All values below are estimates from a machine-learned model of what the named method would give, not calculations or measurements. Some random noise has been added.

The ML-predicted r2SCAN value of the interface segregation energy (lowest-energy interface site minus semiconductor bulk site) for the PdIn/Ge(001) heterointerface hosting substitutional Sn on the Ge site (remark: an idealized interface) is about -0.49 eV.
If ML-predicted r2SCAN is used for the Be_Ge substitutional defect where OsB$_{2}$ (relaxed from COD 1510804) meets Ge(001) (remark: an idealized interface), the resulting interface segregation energy (referenced to the dopant inside the semiconductor, negative if the best interface site attracts it) is -0.7 eV.
The short answer is that the ML-predicted r2SCAN interface segregation energy (lowest-energy interface site minus semiconductor bulk site) for a-Y$_{0.6}$B$_{0.4}$O$_{1.5}$ on Si(001) with Te on the Si sublattice at the interface (remark: an idealized interface; a learned potential made the glass) is -1.18 eV.
Question: For Ag at an interstitial site where BaGe meets Si(001) (remark: an idealized interface), what is the interfacial segregation energy (energy at the preferred interface site, taking the semiconductor interior as zero) in ML-predicted r2SCAN? Answer: -2.54 eV.
Checked the ML-predicted r2SCAN interfacial segregation energy for an extra H atom between lattice sites at the interface that SiGe(001) forms with a-La$_{0.6}$Sc$_{0.4}$O$_{1.5}$ (remark: an idealized interface; a learned potential made the glass) and got -0.4 eV.
With ML-predicted r2SCAN, the dopant segregation energy for a single B interstitial where HfGe$_{2}$ meets Ge(001) (remark: an idealized interface) is -3.3 eV.
In the case of the Ba/Si(001) interface with one Cu atom in an interstitial position (remark: an idealized interface), the best-site segregation energy (interface minus semiconductor interior) from ML-predicted r2SCAN is -1.5 eV.
If ML-predicted r2SCAN is used for the In_Si substitutional defect where LaGe meets Si(111) (remark: an idealized interface), the resulting dopant segregation energy (positive if the dopant prefers the semiconductor interior to every interface site) is -1.4 eV.
In the case of the a-CaO/Si(001) interface with Li at an interstitial site (remark: an idealized interface; a learned potential made the glass), the interfacial segregation energy from ML-predicted r2SCAN is about -1.0 eV.
The value we adopt for the ML-predicted r2SCAN solute segregation energy (energy with the dopant at its preferred interface site less that with it in the semiconductor) of Te on the Si sublattice sitting between the ErAu (relaxed from COD 1510124) film and the Si(111) surface (remark: an idealized interface) is about -1.83 eV.
